Read every value below as a machine-learned estimate of what the stated method would give, not as a calculation or measurement. Some random noise has been added.

According to ML-r2SCAN, the interface segregation energy (lowest-energy interface site minus semiconductor bulk site) for one Ni atom in an interstitial position at the buried interface of Er5Si3-covered SiGe(001) (remark: an idealized interface) equals -2.1 eV.
Turning to the VGe2/Si(110) interface with interstitial Nb (remark: an idealized interface), the ML-r2SCAN interface segregation energy amounts to -2.61 eV.
ML-HSE06 predicts the incremental interstitial binding energy for a dopant-vacancy complex of composition MgV in Si (Fd-3m) with the W interstitial attached (remark: all defects neutral) to be 2.7 eV.
The value we adopt for the ML-r2SCAN+rVV10 relaxed interfacial work of separation of In(101) on SiC(11-20) (4H structure) with an amount of Zr equivalent to 0.17 ML where the two meet (remark: this method failed its lab check) is 1.88 J/m2.
Checked the ML-HSE06 binding energy for the nearest-neighbour pair of Co at an interstitial site and Sb occupying one S site in WS2 (P63/mmc) (remark: all defects neutral) and got 1.1 eV.
The value we adopt for the ML-HSE06 interstitial-to-cluster binding energy of interstitial Co held at a dopant-vacancy complex of composition Ge4V in silicon (remark: all defects neutral) is 3.2 eV.
Note on rutile SnO2 in which the V_O defect has captured an interstitial Mo atom: neutral-state binding energy with ML-HSE06 is about 1.96 eV.
The predicted work of adhesion (energy per area to part the interface into relaxed surfaces, leaving the impurity where the energy is lower) for the Co(0001)-on-MoSi2(001) (molybdenum disilicide structure) interface carrying 3.3e14 atoms/cm² of N (remark: this method has passed no lab check, and failed one on pairs that react), using ML-r2SCAN+rVV10, is 3.11 J/m².
For a system consisting of W(110)/molybdenum disilicide-type WSi2(101) with Zr at a dose of 1.4e15 cm^-2 between film and substrate (remark: this method has passed no lab check, and failed one on pairs that react), the ML-r2SCAN+rVV10 interfacial work of separation (both surfaces relaxed, impurity retained by the one that binds it more strongly) is 3.8 J/m2.
What does ML-r2SCAN give for the minimum segregation energy (interface minus semiconductor interior, at the most favourable site) of a single N atom replacing Ge at the junction of Ni3Si and Ge(111) (remark: an idealized interface)? -1.8 eV.
Based on ML-r2SCAN+rVV10, the impurity-modified work of separation for an overlayer of Ir(001) on CaF2(111) (fluorite structure) with B at a dose of 7.9e14 cm^-2 at the buried interface (remark: this method failed a lab check: a work of adhesion's change between two substrates) is estimated at about 0.82 J/m2.
For reference, the ML-r2SCAN work of separation (relaxed, with the impurity staying on whichever surface gives the lower energy) for an interface holding 3/4 ML of F between W(110) and WC-ended W2C(110) (ζ-Fe2N structure) (remark: not checked against measurements) is 1.00 J/m2.
As for an interstitial Zn atom and one Hf atom in place of a host C atom side by side in diamond (remark: all defects neutral), the binding energy with ML-HSE06 comes out at 3.11 eV.
The ML-HSE06 data give the pair binding energy (energy of the isolated neutral defects minus that of the neutral pair) for Bi on the Ge sublattice with the Sc_i defect as its nearest neighbour in SiGe as 0.39 eV.
In ML-HSE06, the neutral binding energy (referenced to the two isolated neutral defects, positive if pairing is favoured) associated with one Te atom in place of a host As atom and substitutional P on the As site on neighbouring sites in BAs (F-43m) is 0.7 eV.
We report the ML-r2SCAN bulk-to-interface segregation energy for H at an interstitial site at the interface of Li (bcc) on Si(111) (remark: an idealized interface) as about -1.7 eV.
We consider the Ni interstitial in the first coordination shell of Cr occupying one Ge site in germanium, for which the ML-HSE06 pair binding energy (neutral charge states, negative if unbound) is 1.6 eV.
